# Output of a DFT surrogate

crystal; space group; case; functional; remark; result
crystalline PtTa on amorphous Al2O3; -; -; ML-r2SCAN; a learned potential made the glass; unrelaxed W_sep 3.06 J m⁻²
ThN(100) grown on BaZnOS(010); -; -; ML-r2SCAN+rVV10; this method failed a lab check; interfacial work of separation 0.83 J m⁻²
CaZrV₂O₈; No. 119; Zn in an interstitial position, at the allowed chemical potentials that minimize its formation energy; ML-r2SCAN with HSE06 band edges; further charges may be stable; defect formation energy E^f for a mid-gap Fermi level -0.22 eV
LuTh₈O₆; No. 10; -; ML-r2SCAN; -; incompressibility 107 GPa
YCu₅ contact to CdTe(001); -; -; ML-r2SCAN with HSE06 band edges; this method failed a lab check; Schottky barrier to the conduction band 0.17 eV
hexagonal GaN(11-20)/FeSe₂(010); -; -; ML-r2SCAN+rVV10 with HSE06 band edges; -; valence band discontinuity ΔE_v (positive if higher in the film) -1.07 eV
Ba₃Bi₂Si₃O₁₂; No. 230; -; ML-HSE06; -; predicted energy gap 4.05 eV
Hf₃Mg₄Cu₃Sn₆O₂₅; No. 2; -; ML-PBEsol+U; -; electronic dielectric constant 4.56
amorphous Ge21In16Se41Te22; -; -; ML-r2SCAN+rVV10; a learned potential made the glass; density ρ 5.16 g/cm3
CuOCN; R3m; -; ML-r2SCAN; -; effective mass of holes 1.62 m0
LiScGeS₄; No. 91; (111) facet; ML-r2SCAN+rVV10; -; surface energy per unit area 0.60 J m⁻²
monolayer TiS3 on Ru(11-20); -; -; ML-r2SCAN+rVV10; -; unrelaxed work of adhesion 5.06 J m⁻²